crystal  functional  remark  threshold shift [V]
a-SiO2/(Pt,Tl)O_x/a-HfO2 (Pt:Tl = 75:25 in the interlayer)  ML-DFT-r2SCAN  a learned potential made the glass; this method failed a lab check; the HfO2 is largely crystalline  -0.642
a-SiO2/(Eu,Te)O_x/a-HfO2 (Eu:Te = 75:25 in the interlayer)  ML-DFT-r2SCAN  a learned potential made the glass; this method failed a lab check; the HfO2 is largely crystalline  -0.476
a-SiO2/(Pm,Pa)O_x/a-HfO2 (Pm:Pa = 75:25 in the interlayer)  ML-DFT-r2SCAN  a learned potential made the glass; this method failed a lab check; the HfO2 is largely crystalline  -0.377
amorphous SiO2/HfO2 with an oxide layer of 75% Sr and 25% Be  ML-DFT-r2SCAN  a learned potential made the glass; this method failed a lab check; the HfO2 is largely crystalline  -0.956
amorphous SiO2/HfO2 with an oxide layer of 75% Ag and 25% Sr  ML-DFT-r2SCAN  a learned potential made the glass; this method failed a lab check; the HfO2 is largely crystalline  -1.058
a-SiO2/(Lu,Sc)O_x/a-HfO2 (Lu:Sc = 50:50 in the interlayer)  ML-DFT-r2SCAN  a learned potential made the glass; this method failed a lab check; the HfO2 is largely crystalline  -0.188
a-SiO2/(Na,Ta)O_x/a-HfO2 (Na:Ta = 50:50 in the interlayer)  ML-DFT-r2SCAN  a learned potential made the glass; this method failed a lab check; the HfO2 is largely crystalline  -0.982
amorphous SiO2/HfO2 stack with a layer of germanium oxide at a cation areal density of 10.9×10¹⁴ cm⁻²  ML-DFT-r2SCAN  a learned potential made the glass; this method failed a lab check; the HfO2 is largely crystalline  -0.060
amorphous SiO2/HfO2 with an oxide layer of 50% Ce and 50% Sr  ML-DFT-r2SCAN  a learned potential made the glass; this method failed a lab check; the HfO2 is largely crystalline  -0.732
a-SiO2/(Nb,Ti)O_x/a-HfO2 (Nb:Ti = 50:50 in the interlayer)  ML-DFT-r2SCAN  a learned potential made the glass; this method failed a lab check; the HfO2 is largely crystalline  -0.164
amorphous SiO2/HfO2 with an oxide layer of 75% Rb and 25% Lu  ML-DFT-r2SCAN  a learned potential made the glass; this method failed a lab check; the HfO2 is largely crystalline  -1.687
amorphous SiO2/HfO2 with an oxide layer of 75% La and 25% Tc  ML-DFT-r2SCAN  a learned potential made the glass; this method failed a lab check; the HfO2 is largely crystalline  -0.533
a-SiO2/(Yb,Nb)O_x/a-HfO2 (Yb:Nb = 75:25 in the interlayer)  ML-DFT-r2SCAN  a learned potential made the glass; this method failed a lab check; the HfO2 is largely crystalline  -0.135
a-SiO2/(Dy,Pm)O_x/a-HfO2 (Dy:Pm = 75:25 in the interlayer)  ML-DFT-r2SCAN  a learned potential made the glass; this method failed a lab check; the HfO2 is largely crystalline  -0.430
a-SiO2/(B,Lu)O_x/a-HfO2 (B:Lu = 75:25 in the interlayer)  ML-DFT-r2SCAN  a learned potential made the glass; this method failed a lab check; the HfO2 is largely crystalline  -0.185
a-SiO2/a-HfO2 (oxide layer: 50% Ba + 50% Sr, 10.9×10¹⁴ cations/cm²)  ML-DFT-r2SCAN  a learned potential made the glass; this method failed a lab check; the HfO2 is largely crystalline  -1.289
a-SiO2/(Mg,Mo)O_x/a-HfO2 (Mg:Mo = 50:50 in the interlayer)  ML-DFT-r2SCAN  a learned potential made the glass; this method failed a lab check; the HfO2 is largely crystalline  -0.234
amorphous SiO2/HfO2 with an oxide layer of 50% Ag and 50% Sr  ML-DFT-r2SCAN  a learned potential made the glass; this method failed a lab check; the HfO2 is largely crystalline  -1.169
amorphous SiO2/HfO2 stack with a layer of phosphorus oxide at a cation areal density of 10.9×10¹⁴ cm⁻²  ML-DFT-r2SCAN  a learned potential made the glass; this method failed a lab check; the HfO2 is largely crystalline  -0.478
a-SiO2/(Lu,Yb)O_x/a-HfO2 (Lu:Yb = 50:50 in the interlayer)  ML-DFT-r2SCAN  a learned potential made the glass; this method failed a lab check; the HfO2 is largely crystalline  -0.262
a-SiO2/(Sr,Ce)O_x/a-HfO2 (Sr:Ce = 75:25 in the interlayer)  ML-DFT-r2SCAN  a learned potential made the glass; this method failed a lab check; the HfO2 is largely crystalline  -0.912
a-SiO2/(Tl,Nd)O_x/a-HfO2 (Tl:Nd = 75:25 in the interlayer)  ML-DFT-r2SCAN  a learned potential made the glass; this method failed a lab check; the HfO2 is largely crystalline  -1.034
amorphous SiO2/HfO2 with an oxide layer of 75% Sr and 25% W  ML-DFT-r2SCAN  a learned potential made the glass; this method failed a lab check; the HfO2 is largely crystalline  -0.915
a-SiO2/(Gd,Dy)O_x/a-HfO2 (Gd:Dy = 75:25 in the interlayer)  ML-DFT-r2SCAN  a learned potential made the glass; this method failed a lab check; the HfO2 is largely crystalline  -0.432